Estimates, from a fitted model

For each compound: ML-estimated thermal expansion coefficient [10⁻⁶/K]; ML-estimated incompressibility [GPa]
TlHO2 is 11.6 90
KSrBr3 is 34.1 18.3
Hf2.52Zr0.48SnO8 is 4.8 201
In3ClO4 is 10.7 104
Hf3Zr12Ag4GeC15 is 7.6 172
Cr4Sn3O12 (No. 148) is 6.4 203
Y0.98Zr0.02 is 9.3 41.6
Ba2DyVS6 is 14.0 55
K3ZrF7 is 28.5 29.7
TiGeF7 is 21.8 16.1
Pr4Lu6Mg5Ge10 is 12.5 77
Sr2CaGe3O9 is 9.9 100
F8K3Sb is 32.9 25.5
Mn4SiSeS7Cl2 is 14.9 40.6
Yb(InS2)2 is 11.5 65
Fe0.25Rh0.75Si2.33 is 8.6 170
ZrRuSb (No. 216) is 8.3 145
ZnSn2O5 (No. 63) is 7.3 163
PdHg3 is 24.2 73
Mn0.2Fe0.8 is 11.9 140
Rb4Hf2Ge3O12 is 10.9 77
Ga9Se14 (No. 176) is 10.4 44.2
Mn0.17Fe0.83 is 12.2 140
TaH2 is 9.7 185
Bi1.69Fe0.31O3 (No. 12) is 11.8 69
Ti3.6Hf0.4TaGe4.7 is 10.2 147
NdTmO3 is 9.0 155
F is 44.1 4.01
As3N5 (No. 44) is 14.5 57
ClF is 43.4 7.7
Ca0.05La1.95C2.946 is 10.3 89
Tb5(SnSb)2 is 12.4 66